ML-r2SCAN+rVV10 gives the interface between Tl(0001) and KTaO3(110) (remark: this method failed a lab check) a work of separation of 0.42 J/m².